Rough figures, taken from calculations and perturbed at random.

Using approximate HSE06 hybrid DFT, we find that the complex binding energy for neutral defects (energy released on pairing) for N on O's site next to interstitial Na in alpha-quartz SiO2 (P3221) is 5.73 eV.
The approximate HSE06 hybrid DFT value of the complex binding energy for neutral defects (energy released on pairing) for the B-H pair (B_{Si}–H_{i}) in zinc blende Si0.5Ge0.5 (alloy with ordered site occupancy) (remark: B_Si–H_i(0) can rearrange into a lower defect; B_Si(-1) can rearrange into a lower defect) is 2.11 eV.
The entry for Ge on Ga's site next to S on O's site in β-Ga2O3 (C2/m) records the approximate HSE06 hybrid DFT complex binding energy for neutral defects (energy released on pairing) as -0.37 eV.
In the case of the O-Ti pair (O_{C}–Ti_{Si}) in 4H-SiC, the complex binding energy for neutral defects (energy released on pairing) from approximate HSE06 hybrid DFT is about 2.27 eV.
Q: What is the approximate HSE06 hybrid DFT complex binding energy for neutral defects (energy released on pairing) for the F-W pair (F_{S}–W_{Mo}) in 2H-MoS2 (P63/mmc)? A: about -0.25 eV.
The approximate HSE06 hybrid DFT functional places the complex binding energy for neutral defects (energy released on pairing) for the N-N pair (N_{O}–N_{O}) in O1 Zn1 at about -0.23 eV.
The complex binding energy for neutral defects (energy released on pairing) for the vacancy-H pair (v_{Se}–H_{i}) in 2H-WSe2 (P63/mmc), according to approximate HSE06 hybrid DFT, is 1.95 eV.
For the P-F pair (P_{C}–F_{i}) in 4H-SiC (P63mc), approximate HSE06 hybrid DFT gives the complex binding energy for neutral defects (energy released on pairing) as about 3.7 eV.
Approximate HSE06 hybrid DFT | the B-Mg pair (B_{Ga}–Mg_{Ga}) in Ga1 N1 | complex binding energy for neutral defects (energy released on pairing) | about 0.5 eV
